Estimates, from a fitted model

Columns: ML-estimated nanoindentation hardness [GPa]; ML-estimated melting point [kelvins]; ML-estimated thermal conductivity k [W/(cm K)]; ML-estimated polycrystalline shear modulus [GPa]
neodymium cobalt carbide (NdCo3C) | 6.0 1500 0.119 62
Ge0.43Ti0.57O2 | 10.3 1600 0.052 104
Gd2Ti2Sn7 intermetallic | 2.79 1400 0.135 42.8
Ba2GdNb2O11P | 5.9 1800 0.0126 47.9
erbium cobalt silicide (ErCoSi4) | 9.6 1600 0.174 83
Hf0.48Ni2Sn2.52 intermetallic | 5.1 1300 0.198 54
Tl4CdTe3 | 0.89 890 0.00408 12.3
Cl6 Hg1 Se1 | 0.62 440 0.0055 6.8
lanthanum dysprosium tantalum oxide (La1.2Dy1.8TaO7) | 8.2 2500 0.0108 79
WRu0.47N0.47 | 10.8 2300 0.267 163
niobium silicide (NbSi) [Fm-3m] | 12.3 2400 0.300 111
Nd4Mn1.55Rh1.1875Cu0.0625O4 | 7.0 1900 0.0259 54
AgCuHgSiSe4 | 1.70 1100 0.0058 19.4
As4 Se1 [C2/c] | 1.23 660 0.0167 17.0
P7 Pt10 | 6.1 1300 0.281 50
Hf3Ge0.99O0.01 | 8.6 2200 0.0402 65